Output of a DFT surrogate for materials that may not exist

hexagonal BaRbP [P-62m] was studied in ML-r²SCAN and r²SCAN+rVV10, where its below-bandgap Fresnel reflectance equals 0.199.
Within ML-HSE06, orthorhombic magnesium difluoride (MgF2) [Pnma] is found to have a below-bandgap Fresnel reflectance of 0.0279.
monoclinic ScMnF7 [P21] was studied in ML-HSE06, where its below-bandgap Fresnel reflectance equals 0.0574.
Within ML-HSE06, monoclinic ScYO2S [P21/m] is found to have a below-bandgap Fresnel reflectance of 0.130.